{"compound": "Sc in contact with β-Ga₂O₃(001)", "method": "ML-DFT-r2SCAN", "areal energy density of the interface [J/m2]": -6.56}
{"compound": "LiSrB₂", "space_group": "P4/mmm", "method": "ML-DFT-r2SCAN", "incompressibility [GPa]": 38.5}